- hexagonal H₃₄Pt₃C₃₇Se₆ in P6₃/mmc, No. 194: ML-r2SCAN+rVV10 effective hole mass 2.2 m0